Estimated by a model fitted to DFT

Task: estimate the surrogate r²SCAN+rVV10 result for W2C (010) with a PdHg (101) overlayer.
Answer: separation work 3 J/m2

Q: What does surrogate r²SCAN+rVV10 give for Na2S (110) with a Nb2AlC (10-10) overlayer (remark: this method failed a lab check: work of separation)?
A: The separation work is 1 J/m2.